As a reference point, HfS5In2 has an ML-estimated band-gap energy of 1.98 electron volts. As a reference point, Hf0.93Y0.07O1.909 has an ML-estimated formation enthalpy of -3.9 eV per atom. As a reference point, P4/mmm Y1.5Zr3.5HgIn4 has an ML-estimated Debye temperature Θ_D of 270 K. As a reference point, magnesium bromate (Mg(BrO3)2) has an ML-estimated bulk modulus of 22 GPa.